Estimates for ideal, clean interfaces

Hf$_3$Si$_2$(110) [P4/mbm] on top of ZrS$_3$(001) [P2$_1$/m] by surrogate r²SCAN+rVV10 (remark: this method failed a lab check: work of separation) -> work of separation 4.36 J/m²
Ag(110) [Fm$\bar{3}$m] on top of Co$_2$MnGe(110) [Fm$\bar{3}$m] by surrogate r²SCAN+rVV10 -> work of separation 2.53 J/m²
Ta$_2$AlC(0001) [P6$_3$/mmc] on top of InS(101) [Pnnm] by surrogate r²SCAN+rVV10 (remark: this method failed a lab check: work of separation) -> work of separation 3.04 J/m²
YCu$_5$(0001) [P6/mmm] on top of Tc(0001) [P6$_3$/mmc] by surrogate r²SCAN+rVV10 -> work of separation 3.9 J/m²
Pd$_3$Sn(110) [Pm$\bar{3}$m] on top of RbO(011) [Immm] by surrogate r²SCAN+rVV10 (remark: this method failed a lab check: work of separation) -> work of separation 0.57 J/m²
Pm-3m TlCl(110) on P-43m Cu3NbS4(110) by surrogate r²SCAN+rVV10 -> work of separation 0.67 J/m²
Ti$_2$AlC(0001) [P6$_3$/mmc] on top of YGa$_2$(10$\bar{1}$1) [P6/mmm] by surrogate r²SCAN+rVV10 -> work of separation 3.27 J/m²
Ag(110) [Fm$\bar{3}$m] on top of PrOBr(001) [P4/nmm] by surrogate r²SCAN+rVV10 (remark: this method failed a lab check: work of separation) -> work of separation 0.41 J/m²
ZnV$_2$O$_6$(201) [C2/m] on top of SrO$_2$(001) [I4/mmm] by surrogate r²SCAN+rVV10 -> work of separation 0.46 J/m²
V$_5$Si$_3$(110) [I4/mcm] on top of Nb$_2$B$_3$(010) [Cmcm] by surrogate r²SCAN+rVV10 -> work of separation 5.16 J/m²
K(110) coating on berlinite-type AlPO$_4$(10$\bar{1}$2) by surrogate r²SCAN+rVV10 (remark: this method failed a lab check: a work of adhesion's change between two substrates) -> work of separation 0.52 J/m²
NbRh$_3$(111) [Pm$\bar{3}$m] on top of Ba$_2$MgWO$_6$(111) [Fm$\bar{3}$m] by surrogate r²SCAN+rVV10 (remark: this method failed a lab check: work of separation) -> work of separation 1.83 J/m²
P-31m BaSb2O6(10-11) on P63/mmc AgCoO2(0001) by surrogate r²SCAN+rVV10 -> work of separation 1.09 J/m²
Pmmn Ag3Sn(001) on I41md NbAs(001) by surrogate r²SCAN+rVV10 -> work of separation 2.91 J/m²
RhSi(100) [P2$_1$3] on top of TmIn$_3$(110) [Pm$\bar{3}$m] by surrogate r²SCAN+rVV10 -> work of separation 2.35 J/m²
Nb$_5$Se$_4$(100) [I4/m] on top of AlF$_3$(11$\bar{2}$0) [R$\bar{3}$c] by surrogate r²SCAN+rVV10 (remark: this method failed a lab check: work of separation) -> work of separation 0.7 J/m²
V$_3$Sb(110) [Pm$\bar{3}$n] on top of BaBiO$_3$(010) [C2/m] by surrogate r²SCAN+rVV10 (remark: this method failed a lab check: work of separation) -> work of separation 4.33 J/m²
Zr$_2$Si(001) [I4/mcm] on top of Nb$_4$N$_5$(100) [I4/m] by surrogate r²SCAN+rVV10 -> work of separation 3.66 J/m²
Be(0001) [P6$_3$/mmc] on top of CdS(10$\bar{1}$0) [P6$_3$mc] by surrogate r²SCAN+rVV10 (remark: this method failed a lab check: work of separation) -> work of separation 0.92 J/m²
Ta$_5$Ge$_3$(110) [I4/mcm] on top of Mo(110) [Im$\bar{3}$m] by surrogate r²SCAN+rVV10 -> work of separation 5.23 J/m²
Ca(111) [Fm$\bar{3}$m] on top of SrCaSi(001) [Pnma] by surrogate r²SCAN+rVV10 (remark: this method failed a lab check: work of separation) -> work of separation 0.9 J/m²
Nb$_2$AlC(0001) [P6$_3$/mmc] on top of CoGe(001) [C2/m] by surrogate r²SCAN+rVV10 -> work of separation 4.58 J/m²
I-4 Ti3Ge(101) on P-62m TaN(10-10) by surrogate r²SCAN+rVV10 -> work of separation 4.97 J/m²
LaRu$_2$(100) [Fd$\bar{3}$m] on top of BaNbO$_3$(100) [Pm$\bar{3}$m] by surrogate r²SCAN+rVV10 -> work of separation 2.18 J/m²